Surrogate-model predictions

Crystal  Theory  Remark  Work of separation [J m-2]
P6₃/mcm Zr₅Si₃(0001)/Pnma BiF₃(101) interface  estimated r2SCAN+rVV10  this method failed a lab check: work of separation  3.1
P6₃/mmc VP(10-10)/P-3m1 MgCl₂(0001) interface  estimated r2SCAN+rVV10  this method failed a lab check: work of separation  0.2
orthorhombic perovskite-structured CaTiO₃(001) covered by Sb(0001)  estimated r2SCAN+rVV10  this method failed a lab check: a work of adhesion's change between two substrates  0.3
C2/m Pt3Si(10-1) on F-43m ScPdSb(110)  estimated r2SCAN+rVV10  this method failed a lab check: work of separation  2.6
Fm-3m ThP(100)/I-42d ZnSiAs₂(101) interface  estimated r2SCAN+rVV10  this method failed a lab check: work of separation  0.8
I4/mmm MoSi₂(001)/Pmc2₁ AlGaN₂(010) [wurtzite (10-10)] interface  estimated r2SCAN+rVV10  this method failed a lab check: work of separation  3
Pnma PtGe(001)/Pm-3m ZrIr₃(100) interface  estimated r2SCAN+rVV10  -  3.9
P4/mmm NbIr(110)/Fd-3m MgAl₂O₄(100) interface  estimated r2SCAN+rVV10  this method failed a lab check: work of separation  3.1
P6₃/mmc GaS(0001)/R-3 In₆WO₁₂(0001) interface  estimated r2SCAN+rVV10  -  0.3
Pnma LaFeO3(100) on Pnma YScO3(100)  estimated r2SCAN+rVV10  -  3.1
Pnma PtGe(001) on P-3m1 Ta2C(10-10)  estimated r2SCAN+rVV10  -  4.2
Si-terminated X1 oxyorthosilicate-structured La₂SiO₅(010) covered by Pd(001)  estimated r2SCAN+rVV10  this method failed a lab check: a work of adhesion's change between two substrates  1
I41/amd Sn(100) on P63mc ZnO(11-20)  estimated r2SCAN+rVV10  this method failed a lab check: work of separation  0.9
Fm-3m Pb(100) on R-3m LiPb(10-11)  estimated r2SCAN+rVV10  -  1.1
Fm-3m Th(111)/Fm-3m ThN(100) interface  estimated r2SCAN+rVV10  -  2.1
P6₃/mmc Nb₂AlC(10-10)/P2₁/m MoTe₂(001) interface  estimated r2SCAN+rVV10  -  1